These notes report only estimates from a machine-learned model of what the named methods would give, not calculations or measurements. Some random noise has been added.

Estimated E_b for neutral defects (positive means attraction) for the (Hf_i + Au_i) complex in 2H-Se2W (ML-predicted HSE06): 0.89 eV.
Within the ML-predicted HSE06 approximation, the association energy (energy released on pairing, with all species neutral) for vanadium substituting for Mo paired with a single W adatom at nearest-neighbour distance in 1L MoS2 takes the value 1.5 eV.
ML-predicted HSE06 | the (Zr_i + Ni_i) complex in bromellite (BeO) | binding energy (positive if they attract) (between neutral defects) | 1.1 eV
The ML-predicted HSE06 prediction for the E$_{bind}$ for neutral pair from neutral constituents (> 0 is attractive) of the hafnium-carbon pair (Hf$_{i}$–C$_{S}$) in zinc-blende ZnS (No. 216) is 5.69 eV.
Within the ML-predicted HSE06 approximation, the binding energy (positive if they attract) (between neutral defects) for an Au–S defect pair (Au_i–S_O) in B1 magnesium monoxide takes the value 0.45 eV.
The ML-predicted HSE06 prediction for the binding energy (positive if they attract) (between neutral defects) of a vacancy of B next to Se on As's site in cubic BAs (F-43m) is about 2.0 eV.
Here the binding energy (positive if they attract) (between neutral defects) for the sulfur-palladium pair (S_i–Pd_i) in cubic boron nitride (F-43m) is given by ML-predicted HSE06 as 5.40 eV.
Density functional theory with ML-predicted HSE06 puts the binding energy E_b (> 0 is attractive) for neutral defects for the silver–scandium complex (Agᵢ–Scᵢ) in aluminum nitride at 1.24 eV.
With the ML-predicted HSE06 functional, the Eb for neutral defects (energy released on pairing) for a H interstitial next to a vanadium substitutional on Zr in monoclinic ZrO₂ (P2₁/c) works out to 1.3 eV.
For a pair made of Ta in an interstitial position and Si on the O site in m-hafnium oxide, ML-predicted HSE06 gives the Eb for neutral defects (positive means attraction) as 2.9 eV.
ML-predicted HSE06 predicts the E_bind (energy cost of separating the pair) for neutral pair from neutral constituents for a Bi_Hf-Mo_i pair in hafnon (HfSiO4) to be 2.4 eV.
This section concerns a missing N atom next to Zn at the B position in cubic BN (boron nitride) (F-43m), whose binding energy (positive if they attract) (between neutral defects) in ML-predicted HSE06 is 5.8 eV.
